Estimates, from a fitted model

In AlBi3Te, ML-estimated bulk modulus is 30.3 gigapascals.
Inset: V5B2Ge; ML-estimated Vickers hardness = 19 gigapascals.
Lab notebook, p. 12: LiLaCuO4, ML-estimated average atomic volume = 11.50 Å³
Fm-3m Ta0.89V0.11C is known to have a room-temperature ML-estimated Youngs modulus of 509 GPa.